NaSrMgGa2As3 (C2) / ML-DFT (r2SCAN) / shear modulus 30.2 GPa
Cu1 In2 Ru3 (No. 123) / ML-hybrid DFT (HSE06) / estimated band gap 0.00 eV
Ni1 V3 (No. 63) / ML-DFT (r2SCAN) / phonon-limited resistivity at 300 K 49 μΩ cm
P2S3 (diphosphorus trisulfide) (No. 12), (100) surface / ML-r²SCAN+D4 / ionization energy 5.64 eV
ordered Mg0.25Hg0.75Se (No. 215), neutral vacancy on the magnesium sublattice, Mg-rich growth conditions / ML-r²SCAN+rVV10 / formation energy 4.33 eV
Sc2Sb/c-BN (110) Schottky junction / ML-r²SCAN with HSE06 band edges (remark: this method failed a lab check) / electron barrier 2.93 eV
TiNi/InAs (110) Schottky junction / ML-r²SCAN with HSE06 band edges (remark: this method failed a lab check) / electron barrier -0.53 eV
Hf5Si3/β-Ga2O3 (001) Schottky junction / ML-r²SCAN with HSE06 band edges (remark: this method failed a lab check) / electron barrier -0.06 eV
Cu1 F18 Ni2 Ti3 (No. 2) / ML-hybrid DFT (HSE06) / electronic permittivity 2.43
amorphous SiO2/HfO2 with an oxide layer of 50% Ag and 50% Pr / ML-DFT (r2SCAN) (remark: a learned potential made the glass; this method failed a lab check; the HfO2 is largely crystalline) / threshold shift -0.862 V
melt-quenched amorphous HfAlOxNy (Hf:Al = 67:33, O:N = 56:44) / ML-r²SCAN+rVV10 (remark: a learned potential made the glass) / formation energy -2.66 eV/atom
xenotime terbium orthophosphate, magnesium-for-terbium substitution / ML-DD-RSH-CAM (remark: further charges may be stable; 4f levels left out) / transition level above valence band (0/-1) 1.97 eV